Estimates for ideal, clean interfaces

[ML-estimated r²SCAN+rVV10] CuAu (101)/RuB2 (210) (ruthenium diboride type) (remark: this method has passed no lab check, and failed one on pairs that react): work of separation = 2.81 J/m²
[ML-estimated r²SCAN+rVV10] Pnma BaSi2O5(100) on R-3m KErTe2(0001): work of separation = 1.04 J/m²
[ML-estimated r²SCAN+rVV10] cubic Mo3Si (110)/cubic ZnSe (110) junction (remark: this method failed a lab check: work of separation): work of separation = 2.21 J/m²
[ML-estimated r²SCAN+rVV10] P4/nmm AgLaOS(102) on Pm-3m BaSnO3(110): work of separation = 1.25 J/m²
[ML-estimated r²SCAN+rVV10] Cu3Au-type PaIr3 (100)/hexagonal Dy (10-10) junction: work of separation = 4.72 J/m²
[ML-estimated r²SCAN+rVV10] tetragonal TlInSe2 (110)/trigonal HfSe2 (0001) junction: work of separation = 0.24 J/m²
[ML-estimated r²SCAN+rVV10] cubic SrF2 (110)/cubic KMgF3 (100) junction: work of separation = 1.05 J/m²
[ML-estimated r²SCAN+rVV10] tetragonal NbTe4 (100)/cubic Ir (111) junction: work of separation = 1.68 J/m²
[ML-estimated r²SCAN+rVV10] bcc Mo (100)/hexagonal LaGa2 (0001) junction: work of separation = 3.73 J/m²
[ML-estimated r²SCAN+rVV10] cubic Pd3Sn (111)/trigonal PtSe2 (0001) junction: work of separation = 1.14 J/m²
[ML-estimated r²SCAN+rVV10] trigonal TiS2 (0001)/rhombohedral ZnGeO3 (0001) junction: work of separation = 0.47 J/m²
[ML-estimated r²SCAN+rVV10] hexagonal Co (10-10)/tetragonal Ta2Ni (211) junction: work of separation = 5.19 J/m²
[ML-estimated r²SCAN+rVV10] cubic PdCu3 (100)/cubic LiZn (111) junction: work of separation = 2.53 J/m²
[ML-estimated r²SCAN+rVV10] face-centered cubic Ag (110)/rhombohedral Ba3As2O8 (01-12) junction (remark: this method failed a lab check: work of separation): work of separation = 0.63 J/m²
[ML-estimated r²SCAN+rVV10] Al (111)/Na2O (110) (antifluorite type) (remark: this method failed a lab check: a work of adhesion's change between two substrates): work of separation = 1.41 J/m²
[ML-estimated r²SCAN+rVV10] cubic CoAl (110)/tetragonal SrMoO4 (001) junction (remark: this method failed a lab check: work of separation): work of separation = 0.82 J/m²